Estimates, from a fitted model

For each compound: ML-estimated Young modulus [gigapascals]; ML-estimated mean atomic volume [Å³]
VC2: 380 8.8
NaO2Tb: 140 14.0
Ti0.918Hf0.102Cr1.86Mo0.12: 190 14.1
Ta0.1Cr0.9Cd: 110 17.2
Ni4Cu: 200 11.0
BeSrSb2: 72 26
Ba4CdSe4O [Imm2, #44]: 56 30
InP3N: 100 17.6
Ti0.54Ta0.22V0.06Mn0.18C: 440 10.2
AgCoBe: 150 12.0
Fe2CoB4: 350 7.8
Nb0.3Co2.7: 230 11.8
IrC2: 300 10.1
NdLiSi: 100 22
INi: 36 24
V8Al2K9P: 21 32
ZnCs6O4: 24 27
ScErSi: 130 22
CaN: 100 17.3
Cs1.46Rb0.54 [Im-3m, #229]: 2.1 106
Ti5Ga1.6Ge1.4: 180 16.3
SrSn1.92Li0.08: 46 31
Ti0.65Ta0.1045Nb0.0055V0.24C [Fm-3m, #225]: 470 10.2
Cu7MgTaSr3: 65 20